Machine-learning estimates, not calculations

crystal  functional  remark  work of separation [J/m²]
indium tantalate (010) covered by cadmium cyanamide (01-12)  estimated r2SCAN+rVV10  -  1.06
tantalum carbide (100) covered by LaMg(110)  estimated r2SCAN+rVV10  -  2.12
Bi2GeTe4(0001) covered by NiMnSb(111)  estimated r2SCAN+rVV10  this method failed a lab check: work of separation  1.47
rhodium(111) covered by titanium aluminide (101)  estimated r2SCAN+rVV10  -  5.37
ditantalum nitride (10-10) covered by ErMg(110)  estimated r2SCAN+rVV10  -  3.26
Al3Sc(111) on ZrO2(001) (tetragonal zirconia structure)  estimated r2SCAN+rVV10  this method failed a lab check: a work of adhesion's change between two substrates  1.31
scandium(0001) on a rhenium diboride (11−20) substrate  estimated r2SCAN+rVV10  this method has passed no lab check, and failed one on pairs that react  4.7
Fm-3m PaN(100) on P4/mmm NbRu(101)  estimated r2SCAN+rVV10  -  3.28
Pnma Cr3C(010) on P63/mmc LiO(0001)  estimated r2SCAN+rVV10  this method failed a lab check: work of separation  4.45
P63/mmc V2GaC(0001) on Fm-3m Rb2Se(111)  estimated r2SCAN+rVV10  this method failed a lab check: work of separation  0.53
Fd-3m YIr2(110) on C2/m AlNbO4(110)  estimated r2SCAN+rVV10  this method failed a lab check: work of separation  1.81
zinc aluminate (110) covered by indium monosulfide (010)  estimated r2SCAN+rVV10  -  1.09
ZrMo2(100) covered by Ba3SnO(110)  estimated r2SCAN+rVV10  -  1.68
Fm-3m ThN(100) on Fm-3m Pd(111)  estimated r2SCAN+rVV10  -  3.96
lanthanum(001) on a hafnium monosilicide (210) substrate  estimated r2SCAN+rVV10  this method has passed no lab check, and failed one on pairs that react  2.4
hafnium(0001) covered by zirconium trialuminide (001)  estimated r2SCAN+rVV10  -  4.02